Surrogate-model predictions

ML-estimated r2SCAN+rVV10 predicts that the niobium tetratelluride (100)/AgScSe2 (0001) interface (remark: this method failed a lab check: work of separation) has a W_sep of 0.8 J/m^2. ML-estimated r2SCAN+rVV10 gives the thorium monotelluride (110)/zinc phosphide (001) interface (remark: this method failed a lab check: work of separation) a W_sep of 0.95 J/m^2.